These calculated values have been blurred a little, so none is exact

According to approximate HSE06, interstitial Li carrying total charge +1 in diamond has a migration energy (in all three dimensions) of 2.09 eV.

At the approximate HSE06 level, N in place of one O atom paired with a H_i interstitial in rutile SnO2 (remark: N_O–H_i(+5) may not be converged; the host may rearrange around N_O–H_i(+5)) shows a transition level above valence band (+5/+2) of 0.64 eV.

At the approximate HSE06 level, a complex of Nb on the Zr site and a Zr vacancy in monoclinic ZrO2 (P21/c) (remark: the host may rearrange around Nb_Zr–v_Zr(+1); the host may rearrange around v_Zr(0); v_Zr can rearrange into a lower defect) shows an equilibrium binding energy at the host's own trapped hole's level of 0.14 eV.

According to approximate HSE06, B on the C site paired with substitutional Si on the C sublattice in 4H-SiC (remark: at or just beyond a band edge in HSE06) has a +2/+1 ionization level above the VBM of 0.45 eV.

At the approximate r2SCAN level, nitrogen hopping via vacancies in TiC (Fm-3m) (rock-salt, on C's site, paired with a vacancy of C) shows a kinetic barrier to long-range diffusion (in all three dimensions) of 4.14 eV.

According to approximate HSE06, Ge on In's site next to Ge on In's site in bixbyite In2O3 has a binding energy (positive if they attract) (Ge_In(+1) + Ge_In(+1) → Ge_In–Ge_In(+2)) of -0.86 eV.

At the approximate r2SCAN level, Cl in interstitial configuration carrying total charge +1 in Si (diamond-cubic) (remark: The program warned of excitonic_instability at the lowest form or on the highest hop, so an electronic state may not be the lowest; At the highest saddle the closed shell isn't the lowest electronic state) shows a migration barrier (in all three dimensions) of 1.84 eV.

According to approximate HSE06, the Mg_Si-O_i complex in β-Si3N4 (remark: the host may rearrange around Mg_Si–O_i(-4); Mg_Si–O_i(-4) may not be converged; Mg_Si–O_i can rearrange into a lower defect) has a location of ε(-2/-4) above the valence band edge of 2.94 eV.

According to approximate HSE06, a phosphorus atom occupying a silicon site next to a vacant oxygen site in hafnon, HfSiO4 has a ε(+1/-1) referenced to the valence band edge of 5.97 eV.

At the approximate HSE06 level, the In_Cd-In_Cd complex in sphalerite-type CdTe shows a E_B (neutral) of -0.39 eV.

According to approximate HSE06, N in place of one B atom next to the B vacancy in h-BN (P63/mmc) (remark: v_B can rearrange into a lower defect) has a neutral complex dissociation energy of 3.1 eV.

According to approximate r2SCAN, C hopping via vacancies in MgO (Fm-3m) (rock-salt, on O's site, paired with a vacancy of O, charge -2) has a long-range migration barrier (in all three dimensions) of 4.65 eV.

According to approximate HSE06, a vacant O site next to a V_O vacancy in alpha-SnO (P4/nmm) has a binding energy, neutral complex from neutral partners of 1.08 eV.

According to approximate HSE06, the B_Ga-Mg_Ga pair in wurtzite GaN has a complex binding energy for total charge -1 of -0.04 eV.

At the approximate HSE06 level, the Ga_As-Zn_Ga pair in zinc-blende GaAs shows a +1/0 transition level relative to the CBM (downward) of 0.67 eV.

According to approximate HSE06, a single Al atom replacing La and interstitial O side by side in hexagonal La2O3 (remark: the host may rearrange around Al_La–O_i(+2)) has a transition level above valence band (+2/+1) of 1.26 eV.

According to approximate HSE06, Ti occupying one Al site adjacent to the Zn_Al substitutional defect in sapphire (Al2O3) has a binding energy (positive if they attract) (between neutral defects) of 3.6 eV.

According to approximate HSE06, La on Zr's site next to W on Hf's site in HfZrO4 (Pc) (an ordered alloy) (remark: some electrons of La_Zr–W_Hf(-4) may be the host's own) has a transition level above valence band (-3/-4) of 5.1 eV.

According to approximate HSE06, the F_O-V_Hf complex in o-HfO2 (Pca21) (remark: F_O–v_Hf can rearrange into a lower defect; v_Hf can rearrange into a lower defect) has an energy released by the reaction F_O(+1) + v_Hf(-2) → F_O–v_Hf(-1) of 1.41 eV.

At the approximate HSE06 level, a vacancy on the O sublattice and the N-on-O substitution on neighbouring sites in wurtzite ZnO shows a neutral-state association energy of 0.05 eV.

At the approximate HSE06 level, the first-neighbour pair formed by a single Ge atom replacing Al and C occupying one N site in wurtzite AlN (remark: C_N(+5) may not be converged) shows a binding energy with the Fermi level at the valence band's top of -1.39 eV.

At the approximate HSE06 level, Cl replacing a Se atom paired with a Ta atom occupying a W site in 2H-WSe2 shows a binding energy (positive if they attract) (Fermi level at the conduction band's bottom) of 0.44 eV.

At the approximate HSE06 level, La at a Zr site next to an O vacancy in zircon-type ZrSiO4 shows a +2/+1 level below the conduction band minimum of 6.73 eV.

According to approximate HSE06, a complex of Be substituting for Ga and F at a site normally held by O at nearest-neighbour separation in beta-Ga2O3 (C2/m) has a binding energy (positive if they attract) (Be_Ga(0) + F_O(+1) → Be_Ga–F_O(+1)) of 0.31 eV.